Surrogate-model predictions

[ML-r2SCAN+rVV10] Cu(100) [Fm3̄m] grown on TaNi₃(001) [Pmmn]: ideal work of separation (W_sep) = 3.92 J m-2
[ML-r2SCAN+rVV10] Nb(110) [Im3̄m] grown on Nb₅Te₄(110) [I4/m]: ideal work of separation (W_sep) = 2.23 J m-2
[ML-r2SCAN+rVV10] HoRh(100) [Pm3̄m] grown on RbO(011) [Immm] (remark: this method failed a lab check: work of separation): ideal work of separation (W_sep) = 1.26 J m-2
[ML-r2SCAN+rVV10] I-42d AgAlS2(101) on P42/mbc PdSe(001): ideal work of separation (W_sep) = 0.89 J m-2